A fitted model's guesses for possibly hypothetical materials (not simulated directly).

In4Rh2Ba3 (P-6)
functional: ML-DFT (r2SCAN)
K0: 42.2 GPa

BeGeSbN (Cc)
functional: ML-DFT (r2SCAN)
K0: 90 GPa